According to ML-r2SCANh, ScYO3 (space group Pna2_1) has an enthalpy of formation of -3.9 eV per atom. At the ML-HSE06 level, the point defect P_S in Si2S5 (space group C2/c) (remark: further charges may be stable) shows a (+/0) defect level above the top of the valence band of 0.8 eV.